{"formula": "Zn8Ga15BO32", "sg": "R-3m", "xc": "ML-r2SCAN meta-GGA", "remark": "without LO-TO splitting", "top zone-centre optical mode [cm-1]": 790}